Surrogate-model predictions

cubic BN, Li atom at an interstitial site beside a F atom occupying a N site / ML-predicted HSE06 / binding energy for F_N(+2) + Li_i(+1) → F_N–Li_i(+3): -1.56 eV
rhombohedral LaAlO3, K occupying one Al site as a nearest neighbour of Ni substituting for La / surrogate HSE06 / binding energy for all-neutral constituents: 1.67 eV
BeO in P63mc, C(O) diffusing via V(O) [0], wurtzite / estimated HSE06 / migration energy: 3.07 eV
α-quartz SiO2, substitutional Be on the Si sublattice beside B in place of one Si atom / estimated HSE06 (remark: shallow levels aren't counted) / transition level above valence band (-2/-3): 4.97 eV
fluorite CeO2, O vacancy paired with the O vacancy / estimated HSE06 (remark: shallow levels aren't counted) / E(+2/+1) − E_VBM: 2.82 eV
monoclinic ZrO2, nearest-neighbour pair of an extra Cl atom between lattice sites and a single Hf atom replacing Zr / ML-estimated HSE06 / pair binding energy (Hf_Zr(0) + Cl_i(-1) → Hf_Zr–Cl_i(-1)): 0.12 eV
bulk 2H-MoS2, nearest-neighbor pair of an extra, interstitial fluorine atom and substitutional indium on the molybdenum sublattice / ML-HSE06 / binding energy (positive if they attract) (In_Mo(-1) + F_i(-1) + h⁺ → In_Mo–F_i(-1)): 0.12 eV
cubic Sc2O3, first-neighbour pair formed by an interstitial Li atom and substitutional Al on the Sc site / ML-HSE06 / pair binding energy (Al_Sc(0) + Li_i(0) → Al_Sc–Li_i(0)): 0.67 eV
quartz-type GeO2, La_Ge-F_i pair / estimated HSE06 (remark: shallow levels aren't counted) / -1/-2 level below the conduction band minimum: 2.57 eV
crystalline InGaZnO4, with Ga and Zn ordered in rows, W in interstitial configuration in charge state +1 / ML-estimated r2SCAN / diffusion barrier: 1.03 eV
cubic Y2O3, Cl on the O sublattice and a single Sb atom replacing Y side by side / ML-predicted HSE06 / neutral-state association energy: 1.27 eV
hafnon, HfSiO4, substitutional S on the O sublattice paired with a Si atom at an interstitial site / surrogate HSE06 / binding energy for all-neutral constituents: 0.92 eV